ML estimates for possibly hypothetical materials (not first-principles results).

crystal; symmetry; system; functional; remark; result
ZrIr2 on a ZnO(10-10) substrate; -; -; ML-r2SCAN with HSE06 band edges; this method failed a lab check; Schottky barrier height for electrons -0.3 eV
K2AcIrO6 (potassium actinium iridium oxide); C2/m, No. 12; -; ML-HSE06 hybrid DFT; -; predicted E_gap 0.6 eV
DyMoO4F; P21/c; -; ML-HSE06 hybrid DFT; -; optical dielectric constant 3.3
intermetallic Co2HfRh; Fm-3m, No. 225; Rh–Hf antisite pair, charge: 0; ML-r2SCAN meta-GGA; -; antisite pair formation energy (nearby sites) 1.6 eV
amorphous 90La2O3-10Y2O3 (mol%); -; -; ML-r2SCAN+rVV10; a learned potential made the glass; material density 6.1 g/cm3
Cs2Mg4TeIrO10; C2, No. 5; -; ML-HSE06 hybrid DFT; -; predicted E_gap 2.0 eV
UI2F; R3m, No. 160; -; ML-r2SCAN+rVV10; -; incompressibility 22 GPa
CaLa8Y2; C2/m; (31-1) surface; ML-r2SCAN meta-GGA; -; E_vac − EF 3.0 eV
zinc diphosphide; P43212, No. 96; substitutional B on the P site; ML-HSE06 hybrid DFT; further charges may be stable; transition level ε(0/−) measured from the VBM 0.8 eV
Mg4InGaO7 (magnesium indium gallium oxide); P63/mmc, No. 194; interstitial Mg (Mg_i) diffusion, ion charge: 2, path: the easiest; ML-HSE06 on a learned potential's paths; -; migration energy barrier 1.2 eV
KPbPaS4 (potassium lead protactinium sulfide); P21/m, No. 11; (011) surface plane; an ML model of the study of adsorption in HSE06 (starting from r2SCAN+rVV10's structures); -; HSE06-calculated oxygen adsorption energy ΔE_O 1.4 eV
Sr2AlVO6; P21/c; at 300 K; ML-r2SCAN meta-GGA; -; kL (no isotope scattering) 4 W/(m K)
FeRh4Si2 (iron rhodium silicide); R-3m, No. 166; (0001) surface plane; ML-r2SCAN meta-GGA; -; E_vac − EF 4.3 eV
intermetallic Ti5FeNi4Bi3; Cm, No. 8; -; ML-DFT (PBEsol); -; bulk resistivity at room temperature 121 uOhm cm
Sc6Pb3WSe3S12; Pnma, No. 62; -; ML-HSE06 hybrid DFT; -; optical dielectric constant 8
Re(10-10) with a BaHI(001) overlayer; -; -; ML-r2SCAN+rVV10; this method failed a lab check; interfacial work of separation 1.0 J/m²